Ta2W2Au (P4/mbm) by ML-r2SCAN → cohesive energy 7.1 eV/atom
Hf3Ir2Au3 (P-62m) by ML-r2SCAN → highest plasma frequency 4.2 eV
Zr5Pd9P7 (Amm2) by ML-r2SCAN → elastic constant (C13) 127 GPa
BaZnPdSn2 (I-4m2) by ML-r2SCAN → width of hyperbolic range 0.00 eV